Predictions of a model fitted to DFT for materials that may not exist:

Calculations on a single selenium impurity atom in aluminium with ML-DFT-r2SCAN yield an enthalpy of dissolution of the solute from its elemental form of 1.0 eV.

With ML-DFT-r2SCAN, we obtain for a single hafnium impurity atom in metallic silver an enthalpy of dissolution of the solute from its elemental form of 0.5 eV.